Estimates for ideal, clean interfaces

crystal & method & remark & work of interfacial separation [J/m²] \\
\hline
orthorhombic Ca2Ge (100)/tetragonal BaZrN2 (001) & surrogate r2SCAN+rVV10 & - & 1.14 \\
I4/mcm TiSb2(101) on P-3m1 MgAl2C2(0001) & surrogate r2SCAN+rVV10 & this method failed a lab check: work of separation & 1.1 \\